# Properties predicted by machine learning for real and hypothetical materials (not calculations)

ML-DFT (r2SCAN) run on Ga1 Li1 N3 Nb1 in P2₁, monoclinic (remark: without LO-TO splitting) finished: top optical phonon = 849 cm⁻¹
ML-r2SCAN+rVV10 run on Ge1 S3 Sn2 in Pmn2₁, orthorhombic (remark: without LO-TO splitting) finished: top optical phonon = 293 cm⁻¹
ML-r2SCAN+U+rVV10 run on TlMnF3 in Pnma (remark: without LO-TO splitting) finished: top optical phonon = 427 cm⁻¹
ML-DFT (r2SCAN) run on Ba6 N6 S1 Se2 Sr3 Zn3 in P1̄, triclinic (remark: without LO-TO splitting) finished: top optical phonon = 581 cm⁻¹
ML-DFT (r2SCAN) run on C1 Ge2 Na6 O9 in P2₁/m, monoclinic (remark: without LO-TO splitting) finished: top optical phonon = 1372 cm⁻¹
ML-DFT (r2SCAN) run on Al1 B26 C6 Mg1 N20 Na1 in P312, trigonal (remark: without LO-TO splitting) finished: top optical phonon = 1330 cm⁻¹
ML-r2SCAN+rVV10 run on Br12 Lu1 Nb3 Te3 in Fmmm, orthorhombic (remark: without LO-TO splitting) finished: top optical phonon = 295 cm⁻¹
ML-r2SCAN+rVV10 run on Mg1 Mo2 Se6 W1 in P1, triclinic (remark: without LO-TO splitting) finished: top optical phonon = 334 cm⁻¹
ML-DFT (r2SCAN) run on Ca2 P2 Zn1 in Cmc2₁, orthorhombic (remark: without LO-TO splitting) finished: top optical phonon = 314 cm⁻¹
ML-DFT (r2SCAN) run on Au1 Cu1 P1 S2 in Cmme, orthorhombic (remark: without LO-TO splitting) finished: top optical phonon = 546 cm⁻¹
ML-r2SCAN+U run on F18 K2 Nb6 V1 in Cm, monoclinic (remark: without LO-TO splitting) finished: top optical phonon = 592 cm⁻¹
ML-r2SCAN+U run on Cu3CaO4 in P2/m (remark: without LO-TO splitting) finished: top optical phonon = 616 cm⁻¹
ML-DFT (r2SCAN) run on Ca2 Co17 in R3̄m, rhombohedral (remark: without LO-TO splitting) finished: top optical phonon = 324 cm⁻¹
ML-r2SCAN+U run on O7 Ta2 Zr1 in C2/m, monoclinic (remark: without LO-TO splitting) finished: top optical phonon = 943 cm⁻¹
ML-DFT (r2SCAN) run on FeIr in Pm-3m (remark: without LO-TO splitting) finished: top optical phonon = 203 cm⁻¹
ML-DFT (r2SCAN) run on CuInO4 in C2/c (remark: without LO-TO splitting) finished: top optical phonon = 848 cm⁻¹
ML-r2SCAN+rVV10 run on Cs1 Er1 S4 Si1 in Cc, monoclinic (remark: without LO-TO splitting) finished: top optical phonon = 574 cm⁻¹
ML-DFT (r2SCAN) run on Al4SiC4 in P63cm (remark: without LO-TO splitting) finished: top optical phonon = 908 cm⁻¹
ML-r2SCAN+rVV10 run on Ba6 Hf5 O16 in I4/mmm, tetragonal (remark: without LO-TO splitting) finished: top optical phonon = 765 cm⁻¹
ML-DFT (r2SCAN) run on Ca1 H4 La2 O2 in I4/mmm, tetragonal (remark: without LO-TO splitting) finished: top optical phonon = 1173 cm⁻¹
ML-DFT (r2SCAN) run on Au1 Mn1 Pd2 in P4/mmm, tetragonal (remark: without LO-TO splitting) finished: top optical phonon = 200 cm⁻¹
ML-DFT (r2SCAN) run on B2 Ga2 Na2 O10 Se1 in P2₁/c, monoclinic (remark: without LO-TO splitting) finished: top optical phonon = 1384 cm⁻¹
ML-DFT (r2SCAN) run on Au3 F14 Li3 Mn1 in C2/c, monoclinic (remark: without LO-TO splitting) finished: top optical phonon = 595 cm⁻¹
ML-DFT (r2SCAN) run on Nb5 Ti3 in I4/mcm, tetragonal (remark: without LO-TO splitting) finished: top optical phonon = 274 cm⁻¹
ML-DFT (r2SCAN) run on Ni1 S4 Zn3 in I4̄2m, tetragonal (remark: without LO-TO splitting) finished: top optical phonon = 334 cm⁻¹
ML-DFT (r2SCAN) run on K1 Na2 in Fd3̄m, cubic (remark: without LO-TO splitting) finished: top optical phonon = 175 cm⁻¹
ML-DFT (r2SCAN) run on CsNH2SO3 in P21/c (remark: without LO-TO splitting) finished: top optical phonon = 3414 cm⁻¹
ML-DFT (r2SCAN) run on As3 Ba6 Cu1 Ni2 P3 in Pm, monoclinic (remark: without LO-TO splitting) finished: top optical phonon = 324 cm⁻¹
ML-DFT (r2SCAN) run on Nd2HfS5 in Pnma (remark: without LO-TO splitting) finished: top optical phonon = 355 cm⁻¹
ML-DFT (r2SCAN) run on Ge1 Mg1 N1 Sb1 in Cc, monoclinic (remark: without LO-TO splitting) finished: top optical phonon = 653 cm⁻¹
ML-r2SCANh run on Ho3 O7 Ta1 in P1, triclinic (remark: without LO-TO splitting) finished: top optical phonon = 863 cm⁻¹
ML-DFT (r2SCAN) run on C₁₇H₁₄O₆ in P1̄, triclinic (remark: without LO-TO splitting) finished: top optical phonon = 3236 cm⁻¹